Values estimated by a neural network (not simulated directly)

crystal, method, remark, barrier height ΦBn [eV]
Sb(01-12)/1L-Bi2Te3 contact, ML-r²SCAN+rVV10 with HSE06 band edges, this method failed a lab check, -0.6
Pt3Sn(111)/1L-GaSe contact, ML-r²SCAN+rVV10 with HSE06 band edges, this method failed a lab check, 1.1
RuAl(110)/1L-ZrS3 contact, ML-r²SCAN+rVV10 with HSE06 band edges, this method failed a lab check, 0.2
TaC(100)/1L-SnSe contact, ML-r²SCAN+rVV10 with HSE06 band edges, this method failed a lab check, 0.4
Cd(10-10)/1L-MoSSe (Se side down) contact, ML-r²SCAN+rVV10 with HSE06 band edges, this method failed a lab check, 0.7
NiTe2/1L-MoSe2 contact, ML-r²SCAN+rVV10 with HSE06 band edges, this method failed a lab check, 0.8
monolayer SnS2 on Pb(111), ML-r²SCAN+rVV10 with HSE06 band edges, this method failed a lab check, 0.2
Tl(0001)/1L-SnSe contact, ML-r²SCAN+rVV10 with HSE06 band edges, this method failed a lab check, 0.5
monolayer antimonene on Cu(110), ML-r²SCAN+rVV10 with HSE06 band edges, this method failed a lab check, 0.7
Au(111)/1L-PtSe2 contact, ML-r²SCAN+rVV10 with HSE06 band edges, this method failed a lab check, 0.8
Al(110)/1L-BiOBr contact, ML-r²SCAN+rVV10 with HSE06 band edges, this method failed a lab check, -0.5
NiSi2(110)/1L-ZrNCl contact, ML-r²SCAN+rVV10 with HSE06 band edges, this method failed a lab check, 0.3
Pd(100)/1L-PtSe2 contact, ML-r²SCAN+rVV10 with HSE06 band edges, this method failed a lab check, 1.1
AuAl2(111)/1L-ZrS3 contact, ML-r²SCAN+rVV10 with HSE06 band edges, this method failed a lab check, 0.2
Hf(0001)/1L-SnS2 contact, ML-r²SCAN+rVV10 with HSE06 band edges, this method failed a lab check, 1.1
Cu3Au(111)/1L-WSi2N4 contact, ML-r²SCAN+rVV10 with HSE06 band edges, this method failed a lab check, 1.4
monolayer WSSe (Se side down) on HfSiS, ML-r²SCAN+rVV10 with HSE06 band edges, this method failed a lab check, 1.5
Cu3Au(111)/1L-HfSe2 contact, ML-r²SCAN+rVV10 with HSE06 band edges, this method failed a lab check, 0.2
Ag(100)/1L-PtS2 contact, ML-r²SCAN+rVV10 with HSE06 band edges, this method failed a lab check, 0.8
Sn(101)/1L-GaTe contact, ML-r²SCAN+rVV10 with HSE06 band edges, this method failed a lab check, 0.6
Pt(110)/1L-WSi2N4 contact, ML-r²SCAN+rVV10 with HSE06 band edges, this method failed a lab check, 1.1
HfTe2/1L-SnO contact, ML-r²SCAN+rVV10 with HSE06 band edges, this method failed a lab check, 2.6
ZrN(100)/1L-phosphorene contact, ML-r²SCAN+rVV10 with HSE06 band edges, this method failed a lab check, 0.1
Ni(111)/1L-WSSe (Se side down) contact, ML-r²SCAN+rVV10 with HSE06 band edges, this method failed a lab check, 1.0
monolayer h-BN on Pt(110), ML-r²SCAN+rVV10 with HSE06 band edges, this method failed a lab check, 2.9
NiAl(110)/1L-PdS2 contact, ML-r²SCAN+rVV10 with HSE06 band edges, this method failed a lab check, 0.8
monolayer antimonene on NbN(100), ML-r²SCAN+rVV10 with HSE06 band edges, this method failed a lab check, 0.5
monolayer MoSSe (S side down) on Pb(100), ML-r²SCAN+rVV10 with HSE06 band edges, this method failed a lab check, 0.3
TiTe2/1L-Sb2Te3 contact, ML-r²SCAN+rVV10 with HSE06 band edges, this method failed a lab check, 0.4
Ni(100)/1L-InSe contact, ML-r²SCAN+rVV10 with HSE06 band edges, this method failed a lab check, 0.6
Td-WTe2/1L-WSi2N4 contact, ML-r²SCAN+rVV10 with HSE06 band edges, this method failed a lab check, 1.6